Approximate values: calculated results with some random noise added.

If you need the E$_{m}$ (3D) for H migration by the interstitial mechanism in Ge (Fd-3m, diamond-cubic, charge +1), approximate DFT-HSE06 gives about 0.58 eV.
Going by approximate DFT-HSE06, the shift in band alignment of In$_{0.5}$Ga$_{0.5}$As with respect to InP for Sc incorporated on Ga or In sites at the In$_{0.5}$Ga$_{0.5}$As/InP(001) heterojunction interface (impurity sheet density 1.43×10¹⁴ cm⁻²) should be about -0.01 eV.
Using approximate DFT-r2SCAN, we find that the (0/2+) defect level above the top of the valence band for a complex of a substitutional phosphorus impurity at the germanium site and a substitutional phosphorus impurity at the germanium site in alpha-quartz GeO$_{2}$ (remark: the host may rearrange around P_Ge–P_Ge(0)) is about 3.4 eV.
In the case of a complex of a substitutional sulfur impurity at the oxygen site and a substitutional tungsten impurity at the hafnium site in monoclinic HfO$_{2}$ (P2$_{1}$/c, monoclinic) (remark: S_O–W_Hf(+6) may not be converged; the host may rearrange around S_O–W_Hf(+6); a level of S_O–W_Hf may be missing), the (4+/6+) defect level above the top of the valence band from approximate PBE0 is about 1.48 eV.
Entry for C on N's site next to Li on Ga's site in wurtzite GaN (P63mc) (remark: C_N–Li_Ga can rearrange into a lower defect): approximate DFT-HSE06 pairing energy (neutral pair from neutral constituents, > 0 is attractive) = 1.34 eV.
If you need the pairing energy (Fermi energy at the conduction band edge, > 0 is attractive) for a complex of a substitutional boron impurity at the aluminum site and a vacancy on the nitrogen sublattice in AlN (remark: B_Al–v_N(-3) can rearrange into a lower defect; B_Al–v_N can rearrange into a lower defect), approximate DFT-HSE06 gives about 0.56 eV.
Approximate r²SCAN+rVV10 with HSE06 band edges predicts the CBM of CdPSe$_{3}$ relative to GeSe for the 2D heterostructure CdPSe$_{3}$/GeSe to be about -0.8 eV.
With approximate DFT-HSE06, the (2+/4+) defect level above the top of the valence band for an oxygen divacancy in α-Al$_{2}$O$_{3}$ is about 2.97 eV.
If approximate DFT-r2SCAN is used for the carbon–vacancy pair moving on the oxygen sublattice in bixbyite Y$_{2}$O$_{3}$ (q=0), the resulting E$_{m}$ (3D) is 2.5 eV.
Density functional theory with approximate DFT-HSE06 puts the pairing energy (neutral pair from neutral constituents, > 0 is attractive) for a complex of a substitutional carbon impurity at the oxygen site and a substitutional gallium impurity at the aluminum site in α-Al$_{2}$O$_{3}$ at about 0.03 eV.
Property: n-SBH change; system: As in a void of the film (site 3, with 3 Ti, 3 Ge and 2 Si as neighbours) at a contact of amorphous Ti0.50(Si,Ge)0.50 on Si0.5Ge0.5, sample 5; approximate r²SCAN (VASP, relaxed) value: 0.0 eV.
With approximate DFT-HSE06, the pairing energy (neutral pair from neutral constituents, > 0 is attractive) for a complex of a substitutional aluminum impurity at the gallium site and a substitutional magnesium impurity at the zinc site in InGaZnO$_{4}$ (P2/m, monoclinic, long-range-ordered alloy) is about 0.21 eV.
Question: For the 2D heterostructure CaFI/arsenene, what is the CBM of CaFI relative to arsenene in approximate r²SCAN+rVV10 with HSE06 band edges? Answer: 1.91 eV.
The approximate r²SCAN+rVV10 with HSE06 band edges prediction for the CBM of YOI relative to WS$_{2}$ of the 2D heterostructure YOI/WS$_{2}$ is about 1.73 eV.
The approximate r²SCAN+rVV10 with HSE06 band edges result for the VBM of TiNBr relative to BN of the 2D heterostructure BN/TiNBr (remark: this method failed a lab check: barrier for holes) is -0.66 eV.
The pairing energy (neutral pair from neutral constituents, > 0 is attractive) for a complex of a substitutional strontium impurity at the zirconium site and a substitutional titanium impurity at the zirconium site in m-ZrO$_{2}$ (remark: the host may rearrange around Sr_Zr–Ti_Zr(0); the host may rearrange around Sr_Zr(0)), according to approximate DFT-HSE06, is 0.3 eV.
With exchange and correlation described by approximate DFT-HSE06, the E$_{m}$ (3D) for the germanium–vacancy pair moving on the indium sublattice in InP (q=-2) is about 2.76 eV.
The value we adopt for the approximate r²SCAN+rVV10 with HSE06 band edges barrier height Φ$_{Bn}$ of monolayer MoSe2 on Ni(111) (remark: this method failed a lab check: a barrier's change between two contacts, against spectra) is 0.91 eV.
